## Al2C2O7 [P1]
ML-r²SCAN results
predicted smallest direct gap: 5.79 eV

## potassium sodium ruthenium oxide (KNaRu<sub>2</sub>O<sub>6</sub>) [P4/mmm]
ML-r²SCAN results
predicted smallest direct gap: 0.53 eV

## As<sub>2</sub>MgO<sub>8</sub>Rb<sub>3</sub> [P1]
ML-HSE results
predicted smallest direct gap: 3.20 eV

## Ce<sub>7</sub>Co<sub>3</sub>O<sub>27</sub>P<sub>7</sub>Sr [P2<sub>1</sub>/m]
ML-r2SCAN+U results
predicted smallest direct gap: 1.15 eV

## calcium bismuth indium oxide (Ca<sub>2</sub>BiInO<sub>6</sub>) [P2<sub>1</sub>/c]
ML-HSE results
predicted smallest direct gap: 2.86 eV

## BaGeB5Rh3O15 [P-1]
ML-HSE results
predicted smallest direct gap: 3.50 eV

## sodium zinc tin oxide (Na<sub>2</sub>ZnSnO<sub>4</sub>) [I-4m2]
ML-r²SCAN results
predicted smallest direct gap: 1.91 eV

## CrMnO<sub>8</sub>P<sub>2</sub> [Cm]
ML-r2SCAN+U results
predicted smallest direct gap: 1.28 eV

## sodium samarium selenide (NaSmSe<sub>2</sub>) [P-43m]
ML-HSE results
remark: 4f levels left out
predicted smallest direct gap: 2.90 eV

## LaGeSbO6 [P42nm]
ML-HSE results
predicted smallest direct gap: 3.88 eV

## strontium samarium indium telluride (Sr<sub>2</sub>SmInTe<sub>5</sub>) [Cmc2<sub>1</sub>]
ML-r2SCAN+rVV10 results
remark: 4f levels left out
predicted smallest direct gap: 1.10 eV

## As<sub>2</sub>In<sub>3</sub>MgO<sub>8</sub> [P1]
ML-r²SCAN results
predicted smallest direct gap: 1.63 eV

## sodium barium aluminum fluoride (Na<sub>2</sub>Ba<sub>3</sub>Al<sub>2</sub>F<sub>14</sub>) [I2<sub>1</sub>3]
ML-r²SCAN results
predicted smallest direct gap: 8.01 eV

## KGd3S4F2 [P-3m1]
ML-r2SCAN+rVV10 results
predicted smallest direct gap: 2.15 eV

## NaPo<sub>2</sub>Rb<sub>3</sub> [P-4m2]
ML-HSE results
predicted smallest direct gap: 1.96 eV

## Cd<sub>3</sub>Li<sub>14</sub>O<sub>20</sub>Sb<sub>4</sub> [P-1]
ML-HSE results
predicted smallest direct gap: 4.04 eV